Estimates, from a fitted model

For each compound: ML-estimated formation enthalpy [eV/atom]; ML-estimated mean atomic volume [Å³]
Np₂S₅: -1.55 21
uranium monosilicide: -0.44 20
HoPaZnO5: -3.36 13.6
Pr₂Pu₃O₉: -3.63 14.4
ThAg3 (space group Pm-3m): -0.15 21
Sm₃Mg₃UPt₃W₂: -0.54 21
PaF₃: -3.86 16.1
ThH2N4: -0.49 11.8
Np2Ta2Be26Ga5: -0.21 10.9
Th5Sb3: -0.88 30
Pu₅Se₄: -1.72 25
Sr₂HfU₂Os₂O₁₄: -2.76 13.5
U5Ir3: -0.49 21
UWO₆: -2.66 16.2
Li₂O₇U₂: -3.07 12.6
O₃Pu: -2.81 13.5